Estimates for ideal, clean interfaces

Ba<sub>2</sub>ZrS<sub>4</sub>(001) (I4/mmm)/AgSbF<sub>6</sub>(100) (Ia-3) stack by ML-r²SCAN+rVV10 → ideal work of separation 0.9 J/m2
SrHg(110) (Pm-3m)/CuAu<sub>3</sub>(111) (Pm-3m) stack by ML-r²SCAN+rVV10 → ideal work of separation 2.1 J/m2
Cu<sub>2</sub>HgGeS<sub>4</sub>(110) (I-42m)/Rb<sub>2</sub>S(110) (Fm-3m) stack by ML-r²SCAN+rVV10 → ideal work of separation 0.8 J/m2
LaOF(101) (P4/nmm)/AlAs(111)A (F-43m) stack by ML-r²SCAN+rVV10 → ideal work of separation 1.6 J/m2